These calculated values have been blurred a little, so none is exact

When Fe interstitial carrying total charge 0 in monoclinic HfO2 (unpaired electrons: 2) is calculated with approximate r2SCAN, the hopping barrier for long-range diffusion (within the (1 0 0) plane) is 2.44 eV.

When B on Ga moving with a neighbouring V_Ga with charge -3 in zinc-blende GaSb is calculated with approximate HSE06, the kinetic barrier to long-range diffusion (in all three dimensions) is 2.42 eV.

We ran approximate HSE06 on Y on the Al site paired with a Al vacancy in charge state -3 in Al2O3 (R-3c) (corundum) and found that its migration barrier (in all three dimensions) is 2.52 eV.

We ran approximate r2SCAN on Co(i) in charge state +2 in wurtzite GaN (unpaired electrons: 3) and found that its rate-limiting migration barrier (within the (0 0 1) plane) is 2.07 eV.

When substitutional Sc on the Y sublattice diffusing with a Y vacancy [-3] in YOF (rhombohedral) is calculated with approximate r2SCAN, the kinetic barrier to long-range diffusion (within the (0 0 1) plane) is 3.21 eV.

We ran approximate r2SCAN on vacancy-mediated Mg diffusion in GaP (F-43m) (zinc-blende, on Ga's site, paired with a vacancy of Ga, charge -4) (remark: The guest and the vacancy have formal charges of one sign, so they may repel, and be kept together only by the definition; In r2SCAN a form with the empty site further from the guest, or the host further rearranged, lies up to 0.3 eV below the lowest compact form; The r2SCAN search in 216 sites also met a path whose top is at only about 1.8 eV) and found that its kinetic barrier to long-range diffusion (in all three dimensions) is 1.63 eV.

We ran approximate HSE06 on the +3 state of the Ga interstitial in wurtzite AlN and found that its hopping barrier for long-range diffusion (within the (0 0 1) plane) is 1.33 eV.

When S substituting Si and migrating via a Si vacancy with charge +1 in 4H-SiC (unpaired electrons: 1) is calculated with approximate HSE06, the migration energy (within the (0 0 1) plane) is 6.09 eV.

When Co atom at an interstitial site [0] in Cu2O (Pn-3m) (cuprite, unpaired electrons: 3) is calculated with approximate r2SCAN (remark: The search reached its limit of time before it had tried every likely hop, so a lower path is likelier than usual; Not every hop of the path was converged in the final supercell), the kinetic barrier to long-range diffusion (in all three dimensions) is 0.41 eV.

When In interstitial in the +1 charge state in MgO (rock-salt) is calculated with approximate r2SCAN, the activation energy for migration (in all three dimensions) is 1.34 eV.

We ran approximate HSE06 on mobile interstitial Ga, q = +1 in ZnSe (F-43m) (zinc-blende) and found that its activation energy for migration (in all three dimensions) is 0.98 eV.

We ran approximate HSE06 on S migration by the vacancy mechanism in SnO2 (P42/mnm) (rutile, on O's site, paired with a vacancy of O, charge +2) and found that its migration barrier (along [0 0 1]) is 2.23 eV.

We ran approximate r2SCAN on In(i)(+1) in hexagonal La2O3 and found that its activation energy for migration (within the (0 0 1) plane) is 0.56 eV.

We ran approximate r2SCAN on S on As moving with a neighbouring V_As [0] in zinc-blende BAs (remark: In r2SCAN the search met a form with two or more host atoms on other elements' sites, 4.0 eV under the path's top; The program warned of excitonic_instability at the lowest form or on the highest hop, so an electronic state may not be the lowest; At the highest saddle the closed shell isn't the lowest electronic state) and found that its long-range migration barrier (in all three dimensions) is 6.67 eV.

We ran approximate HSE06 on the interstitial Ni atom in charge state +2 in YF3 (orthorhombic, unpaired electrons: 2) and found that its diffusion barrier (along [0 1 0]) is 1.51 eV.

We ran approximate HSE06 on Ti migration by the interstitial mechanism in LaAlO3 (R-3c) (rhombohedral, charge +2) (remark: At the highest saddle the closed shell isn't the lowest electronic state; If the spin changes on the way, to 2 unpaired electrons, the barrier in r2SCAN could be as low as 0.64 eV; If the spin changes on the way, to 2 unpaired electrons, the barrier in HSE06 could be as low as 0.59 eV) and found that its hopping barrier for long-range diffusion (along [1 2 -1]) is 0.5 eV.

We ran approximate r2SCAN on S atom at an interstitial site in charge state -2 in wurtzite BeO and found that its migration enthalpy (in all three dimensions) is 3.55 eV.

We ran approximate r2SCAN on N(Se) diffusing via V(Se), q = -1 in WSe2 (bulk 2H) and found that its rate-limiting migration barrier (within the (0 0 1) plane) is 2.33 eV.

When Ga migration by the interstitial mechanism in TiO2 (I41/amd) (anatase, charge +3) is calculated with approximate r2SCAN, the kinetic barrier to long-range diffusion (in all three dimensions) is 0.39 eV.

We ran approximate HSE06 on interstitial Mo diffusion in InGaAs2 (P-4m2) (ordered zinc-blende, charge +2, unpaired electrons: 2) (remark: The search reached its limit of time before it had tried every likely hop, so a lower path is likelier than usual; If the spin changes on the way, to 4 unpaired electrons, the barrier in r2SCAN could be as low as 0.62 eV; If the spin changes on the way, to 4 unpaired electrons, the barrier in HSE06 could be as low as 0.62 eV) and found that its rate-limiting migration barrier (within the (0 0 1) plane) is 0.87 eV.

We ran approximate HSE06 on Cr(i)^0 in diamond (remark: At the highest saddle the closed shell isn't the lowest electronic state) and found that its diffusion barrier (in all three dimensions) is 2.84 eV.